Estimates, from a fitted model

For each compound: ML-estimated thermal conductivity [W/(cm K)]; ML-estimated Debye characteristic temperature [K]; ML-estimated volume per atom [Å³]
Ba(AlSe2)2 is 0.0141, 230, 28
SrSi2O5 is 0.0276, 550, 12.0
CeP12Mn4 is 0.106, 650, 14.5
Al1.9Fe0.1O3 is 0.138, 900, 9.1
TlLu(TeO4)2 is 0.0210, 300, 13.9
MnCdBi is 0.0482, 160, 24
Sr4SmB3O10 is 0.0143, 410, 13.8
Ca3Mn2RuO9 is 0.0233, 540, 10.9
AgSePO (P4/nmm) is 0.0082, 190, 18.4
GeAsSe2 is 0.0156, 210, 24
TiH7O4F3 is 0.0171, 360, 9.0
YbZn2Sb1.8P0.2 is 0.0176, 210, 25
scandium pyrogermanate is 0.072, 560, 12.1
RhCe2 is 0.0374, 140, 26
Zn3Br2Cl4 is 0.0124, 160, 27
Mg2Ge0.23Si0.77 is 0.0404, 550, 21